Machine-learning estimates, not calculations

With surrogate r2SCAN+rVV10, we obtain for a cuprite Cu₂O(110)/rock-salt LiI(110) stack a work of separation W_sep of 1.18 J/m2. Calculations on a hexagonal ZrNi₃(101̄1)/fcc Co(100) stack with surrogate r2SCAN+rVV10 yield a work of separation W_sep of 4.07 J/m2. Calculations on a cubic ScAl₃(111)/antiperovskite Ti₃AlN(100) stack with surrogate r2SCAN+rVV10 yield a work of separation W_sep of 2.52 J/m2. Calculations on a TiSi₂(021) (Cmcm)/hexagonal Ti(101̄1) stack with surrogate r2SCAN+rVV10 yield a work of separation W_sep of 4.18 J/m2.